At the ML-r²SCAN level, a neutral Ni vacancy in FeCo4Ni8 in C2/m (Ni-rich) shows a ΔEf of 1.6 eV.
According to ML-r²SCAN, a neutral Ge vacancy in RuGeAs3O11 in R-3c (Ge-rich) has a ΔEf of 6.2 eV.
According to ML-r²SCAN, neutral V_{N} in TaNaN2 in I-42d, no. 122 (at the N-rich extreme) has a ΔEf of 4.2 eV.
According to ML-r²SCAN, neutral V_{Ir} in IrTc2 in Cmcm, no. 63 (at the Ir-rich extreme) has a ΔEf of 3.2 eV.
At the ML-r²SCAN level, neutral V_{O} in TaAl3O6 in R-3, no. 148 (at the O-rich extreme) shows a ΔEf of 6.3 eV.
According to ML-r²SCAN, a neutral Pd vacancy in Mg6Pd3Pb2O14 in R3 (Pd-rich) has a ΔEf of 4.4 eV.
At the ML-r²SCAN level, neutral V_{N} in Zn2MgNa3N3 in C2, no. 5 (at the N-rich extreme) shows a ΔEf of 1.3 eV.
At the ML-r²SCAN level, neutral V_{N} in Sc2N in P-3m1, no. 164 (at the N-rich extreme) shows a ΔEf of 4.8 eV.